Rough figures, taken from calculations and perturbed at random.

Question: For a bilayer with YOBr on top of In2Se3-tet, what is the electron barrier from the lower sheet into the upper in approximate r²SCAN+rVV10 with HSE06 band edges? Answer: 1.55 eV.
Next is Zr migration by the interstitial mechanism in Si (Fd-3m, diamond-cubic, charge +1, unpaired electrons: 3) (remark: If the spin changes on the way, to 1 unpaired electrons, the barrier in r2SCAN could be as low as 2.15 eV; If the spin changes on the way, to 1 unpaired electrons, the barrier in HSE06 could be as low as 2.20 eV), where approximate HSE puts the migration barrier (in all three dimensions) at 2.35 eV.
For a system consisting of a bilayer with YOI on top of WS2, the approximate r²SCAN+rVV10 with HSE06 band edges electron barrier from the lower sheet into the upper is 1.03 eV.
If approximate r²SCAN is used for Au-vacancy-assisted migration of Au-site In in Au, the resulting top of the highest hop in which the guest moves is 0.34 eV.
In the approximate HSE description of F on C's site next to a vacancy of Si in 4H-SiC (P63mc), the transition level below conduction band (+1/0) is 1.14 eV.
In the case of Se substituting for Ge at the interface between GaAs and the Ge(001) substrate (1.55×10¹⁴ per cm²), the energy relative to the main interface site (in place of Ge, in the interior of Ge) from approximate r²SCAN is about 0.38 eV.
The metastable transition level below conduction band (-1/-2) that approximate HSE assigns to a complex of an O dopant on a N site and an O dopant on a N site in AlN is -0.22 eV.
With the approximate r²SCAN with HSE06 band edges functional, the electron barrier for TiPt8 on c-BN(110) (remark: this method failed its lab check) works out to about 3.6 eV.
The entry for Y-vacancy-assisted migration of Y-site Ca in YOF (No. 166, rhombohedral, -4 charge state) (remark: The guest and the vacancy have formal charges of one sign, so they may repel, and be kept together only by the definition) records the approximate r²SCAN upper bound on the migration barrier (in all three dimensions) as about 4.04 eV.
The approximate r²SCAN data give the partition energy (inside Si0.5Ge0.5 less inside Si) for Bi replacing Ge or Si at the interface between Si0.5Ge0.5 and the Si(001) substrate (1.69×10¹⁴ per cm²) (remark: the alloy is an ordered stand-in) as -0.07 eV.
The approximate r²SCAN number for the segregation energy at the deepest site of phosphorus in rhodium at 800 K is about -1.8 eV.
When O-vacancy-assisted migration of O-site F in LaAlO3 (No. 167, rhombohedral, +3 charge state) (remark: The guest and the vacancy have formal charges of one sign, so they may repel, and be kept together only by the definition) is treated with approximate r²SCAN, the migration barrier (in all three dimensions) is 0.92 eV.
